Estimated by a model fitted to DFT

| Formula | Functional | Remark | Ideal work of separation [J/m^2] |
|---|---|---|---|
| oP10-CrB4(001) on a monoclinic Pt3Si(110) substrate | ML-r2SCAN+rVV10 | - | 3.9 |
| cubic Na2Se(111) on an orthorhombic ThS2(001) substrate | ML-r2SCAN+rVV10 | - | 0.6 |
| NaTl-type LiGa(111) on a fluorite-type RaF2(111) substrate | ML-r2SCAN+rVV10 | this method failed a lab check: work of separation | 1 |
| orthorhombic YCuS2(100) on a tetragonal LaCuOSe(102) substrate | ML-r2SCAN+rVV10 | - | 0.9 |
| Pm-3m HoRh(100) on P63/mcm Hf5Ge3(10-10) | ML-r2SCAN+rVV10 | - | 4.5 |
| cubic LuRh2(100) on a monoclinic YTaO4(001) substrate | ML-r2SCAN+rVV10 | this method failed a lab check: work of separation | 1.9 |
| Fm-3m Cu(110) on P63mc MgTe(11-20) | ML-r2SCAN+rVV10 | this method failed a lab check: work of separation | 1.2 |
| interface between Rh(001) and BaO-ended BaSnO3(001) (cubic perovskite structure) | ML-r2SCAN+rVV10 | this method failed a lab check: a work of adhesion's change between two substrates | 1.1 |
| orthorhombic PtGe2(110) on a monoclinic Ba2Bi2O5(10-1) substrate | ML-r2SCAN+rVV10 | this method failed a lab check: work of separation | 0.6 |
| cubic TiC(100) on an orthorhombic Hf3AlN(001) substrate | ML-r2SCAN+rVV10 | - | 3.4 |
| orthorhombic PdGe(101) on an orthorhombic Sr2Sn(001) substrate | ML-r2SCAN+rVV10 | this method failed a lab check: work of separation | 1.7 |
| cubic ScSe(100) on a hexagonal LaCu2(10-10) substrate | ML-r2SCAN+rVV10 | - | 1.5 |